ML estimates for possibly hypothetical materials (not first-principles results).

Formula, Symmetry, Functional, Real dielectric function ε1(633 nm)
monoclinic Sr4Pt5In2, "P2/m, no. 10", ML-r²SCAN, -1.1
tetragonal IrCuMg2, "P4/mmm, no. 123", ML-r²SCAN, -8.8
orthorhombic NdAuRh4, "Cmcm, no. 63", ML-r²SCAN, -10.2
hexagonal Zr5AgTe3, "P6_3/mcm, no. 193", ML-r²SCAN, -1.0
rhombohedral Sr3La3ScTe8, "R-3m, no. 166", ML-r2SCAN+rVV10, 6.5
tetragonal CuNiTe2, "I-42d, no. 122", ML-r2SCAN+rVV10, -6.5
orthorhombic LaY3Si4Ni4Pt8, "Pnma, no. 62", ML-r²SCAN, -0.9
monoclinic Ba3NiZn3, "C2/m, no. 12", ML-r²SCAN, -5.7
tetragonal PdRh4, "I4/m, no. 87", ML-r²SCAN, -36.8
Ho4Ag2Ge, R-3m, ML-r²SCAN, -2.2
orthorhombic Y6In10PRu3, "Aem2, no. 39", ML-r²SCAN, 2.0
orthorhombic Sr2Ca3Ga2Si2Au2, "Pnma, no. 62", ML-r²SCAN, 4.6
orthorhombic CaAg2C3, "Immm, no. 71", ML-r²SCAN, -1.6
orthorhombic Mg6Sc3Ga4Ag6, "Cmcm, no. 63", ML-r²SCAN, -8.4
Y8RhGa2, C2/m, ML-r²SCAN, -1.9
orthorhombic Ag2SbTe3, "Immm, no. 71", ML-r2SCAN+rVV10, 1.2
tetragonal Mg6Ta4Ga2Cu27Ge3, "P4/nmm, no. 129", ML-r²SCAN, -8.5
tetragonal Ge2N2F, "I4/mmm, no. 139", ML-r²SCAN, 2.1
orthorhombic HfNb3Al3Pt4, "Amm2, no. 38", ML-r²SCAN, 5.3
monoclinic Mg2Au2Al3, "C2/m, no. 12", ML-r²SCAN, -8.1
cubic MnCoRhSn, "F-43m, no. 216", ML-r²SCAN, 10.2
orthorhombic TaW3Te6Se2, "Pmm2, no. 25", ML-r2SCAN+rVV10, 15.3
tetragonal Sr2Ag3Ga4As, "P-4m2, no. 115", ML-r²SCAN, -7.0
Ca2RhGa7, P-4m2, ML-r²SCAN, 0.7